Surrogate-model predictions

Formula; Space group; Case; Theory; Complex binding energy (Fermi level at the host's own trapped hole's level, > 0 is attractive) [eV]
bixbyite In2O3; Ia-3; vacancy of O next to interstitial K; ML-estimated hybrid DFT (HSE06); -0.59